Cu4NiZr [P4/mmm, tetragonal]; ML-r²SCAN; reflectance at the local minimum of the reflection spectrum: 50.0 %
Li4Ca24Re10Ge3Au30 [R-3m]; ML-r²SCAN; reflectance at the local minimum of the reflection spectrum: 48.7 %
Zn5Pd6Y [Cmmm, orthorhombic]; ML-r²SCAN; reflectance at the local minimum of the reflection spectrum: 46.0 %
Mo3Ni13CrVSc2 [P4/mmm, tetragonal]; ML-r²SCAN; reflectance at the local minimum of the reflection spectrum: 60.6 %
GaHgCuAgS4 [I-4, tetragonal]; ML-r²SCAN; reflectance at the local minimum of the reflection spectrum: 10.4 %
SnInAu4Ca2 [Imm2, orthorhombic]; ML-r²SCAN; reflectance at the local minimum of the reflection spectrum: 58.5 %
InAgPdY [F-43m, cubic]; ML-r²SCAN; reflectance at the local minimum of the reflection spectrum: 25.6 %
tantalum monosulfide [R-3m, rhombohedral]; ML-r²SCAN+rVV10; reflectance at the local minimum of the reflection spectrum: 40.3 %
ZnCu2Ir [Fm-3m, cubic]; ML-r²SCAN; reflectance at the local minimum of the reflection spectrum: 52.0 %
SnNiNd2 [Cmcm, orthorhombic]; ML-r²SCAN; reflectance at the local minimum of the reflection spectrum: 41.9 %
Sc2Ni2Ba3Sb4 [P-3m1, trigonal]; ML-r²SCAN+rVV10; reflectance at the local minimum of the reflection spectrum: 32.3 %
Ru3ReFe10Zr8 [R3c, rhombohedral]; ML-r²SCAN; reflectance at the local minimum of the reflection spectrum: 53.9 %